A fitted model's guesses for materials that may not exist:

Calculations on trigonal NpO$_2$F (space group P3m1, no. 156) with ML-r²SCAN shifted to the HSE06 gap with spin–orbit coupling yield a n$_{⊥c}$ (λ = 589 nm) of 2.18.
With ML-r²SCAN+rVV10 shifted to the HSE06 gap, we obtain for tetragonal Ga$_2$TeSe$_2$ (space group I4$_1$md, no. 109) a n$_{⊥c}$ (λ = 589 nm) of 2.84.
Calculations on trigonal tantalum aluminum palladium oxide (TaAlPdO$_6$) (space group P$\bar{3}$1c, no. 163) with ML-r²SCAN shifted to the HSE06 gap with spin–orbit coupling yield a n$_{⊥c}$ (λ = 589 nm) of 2.70.
With ML-r²SCAN+U+rVV10 shifted to the HSE06 gap, we obtain for hexagonal MnTlAsF$_6$ (space group P$\bar{6}$m2, no. 187) a n$_{⊥c}$ (λ = 589 nm) of 1.61.